Estimates, from a fitted model

For each compound: ML-estimated bulk modulus [gigapascals]; ML-estimated formation enthalpy [eV/atom]; ML-estimated volume per atom [Å³]
NaCe<sub>3</sub>ZnSbAs<sub>3</sub> 56 -1.2 26
Sn4AuSBr9 17.0 -0.71 31
K3Ca4B3HN7 60 -1.0 15.7
Ba<sub>0.97</sub>S<sub>1.9</sub>Se<sub>0.1</sub> 40.6 -1.7 29
ReRuNiFe 265 -0.01 12.7
MnI<sub>4</sub> 13.1 -0.43 39
YMg<sub>2</sub>Sb<sub>2</sub> 46.5 -0.79 28
NaP<sub>3</sub>Si<sub>6</sub> 65 -0.21 20
Ti<sub>2</sub>ScC 114 -0.59 15.7
La<sub>2</sub>Sn<sub>2</sub>Se<sub>7</sub> 52 -1.3 27
PtAsSe 126 -0.44 18.7
MnRu<sub>7</sub> 284 -0.01 13.6
LiHoV3Ag3F22 28.3 -2.7 13.8
NBr<sub>3</sub> 8.0 0.20 30
TbGaO3 188 -3.1 11.3
F-43m In<sub>0.6</sub>Fe<sub>0.4</sub>Sb 60 -0.06 24
EuNi<sub>0.25</sub>B<sub>0.48</sub>Pd<sub>2.75</sub> 130 -0.66 16.2
Nb<sub>2</sub>Se<sub>4</sub>O<sub>13</sub> 30.2 -1.6 14.5
LuZn<sub>9</sub>P<sub>7</sub> 77 -0.51 18.4
Co<sub>2</sub>HfO<sub>4</sub> 171 -2.3 11.3
ZrC<sub>0.9312</sub>Au<sub>0.0288</sub> 220 -1.1 13.2
TaH<sub>2</sub> 185 -0.16 7.8
Cs<sub>3</sub>YbAs<sub>4</sub>Se<sub>10</sub> 16.6 -0.80 32
I4<sub>1</sub>/amd LaP<sub>0.03</sub>V<sub>0.97</sub>O<sub>4</sub> 104 -3.2 14.8